Learned estimates of DFT results (not first-principles results):

| compound | method | remark | interfacial work of separation [J/m²] |
|---|---|---|---|
| Y(0001) on In2O3(11−20) (corundum structure) | ML-r²SCAN+rVV10 | this method failed a lab check | 4.33 |